Estimates for ideal, clean interfaces

Calculations on the cubic Rb₂Se(110)/cubic RuSi(110) interface with surrogate r2SCAN+rVV10 yield a work of separation of 0.9 J/m².
Calculations on F-43m AlP(111)B on R-3m Bi2Te3(0001) with surrogate r2SCAN+rVV10 yield a work of separation of 0.25 J/m².
With surrogate r2SCAN+rVV10, we obtain for C2/m Ca3V2O8(100) on I4/mmm Bi2O2Te(112) a work of separation of 1.17 J/m².
With surrogate r2SCAN+rVV10, we obtain for the tetragonal TiAlN₂(001) [rock salt (100)]/rhombohedral NaScO₂(101̄4) interface (remark: this method failed a lab check: work of separation) a work of separation of 1.14 J/m².